Estimated by a model fitted to DFT

| compound | space group | case | functional | result |
|---|---|---|---|---|
| Al2O3 | C2/m | Mo on interstitial sites in the 0 charge state, θ-phase | surrogate r2SCAN | migration barrier 0.46 eV |
| Y3Al5O12 | - | Sb atom at an interstitial site carrying total charge +5, garnet | ML-HSE06 | long-range migration barrier 1.9 eV |
| TiC | - | W_Ti bound to a nearest-neighbour Ti vacancy, rock-salt | estimated r2SCAN | long-range migration barrier 5.59 eV |
| AlAs | - | Ta on the Al site paired with a Al vacancy with charge -1, zinc-blende | ML-estimated r2SCAN | diffusion barrier 2 eV |
| GaSb | F-43m | interstitial calcium diffusion, zinc-blende, charge +2 | estimated HSE06 | activation energy for migration 1.3 eV |
| hafnon, HfSiO4 | - | As_O–V_O complex [+1] | ML-r2SCAN | diffusion barrier 2.88 eV |
| 4H-SiC | - | Cr on the C site paired with a C vacancy in charge state +1 | ML-predicted r2SCAN | kinetic barrier to long-range diffusion 4.93 eV |
| HfO2 | Pca21 | Ag migration by the interstitial mechanism, polar orthorhombic, charge +2 | ML-predicted r2SCAN | migration barrier 1.69 eV |
| ZnTe | - | Pt atom at an interstitial site, q = 0, zinc-blende | surrogate r2SCAN | migration energy 0.63 eV |
| β-Ga2O3 | - | Br_O-V_O pair with charge +1 | ML-predicted r2SCAN | rate-limiting migration barrier 3.59 eV |
| MgO | - | interstitially diffusing Ge, q = +4, rock-salt | surrogate HSE06 | migration barrier 2.11 eV |
| ZrSiO4 | - | Cl on O moving with a neighbouring V_O in charge state +1, zircon-type | ML-estimated r2SCAN | long-range migration barrier 4.14 eV |
| fcc Au | - | interstitial F | ML-estimated r2SCAN | kinetic barrier to long-range diffusion 0.41 eV |
| SiO2 | P3221 | Zr on interstitial sites, q = +4, α-quartz | ML-predicted HSE06 | rate-limiting migration barrier 1 eV |
| YF3 | - | S on the F site paired with a F vacancy with charge 0, orthorhombic | estimated HSE06 | migration energy 1.15 eV |
| CaF2 | Fm-3m | migration of interstitial Ga, fluorite-type, charge +1 | estimated HSE06 | kinetic barrier to long-range diffusion 1.05 eV |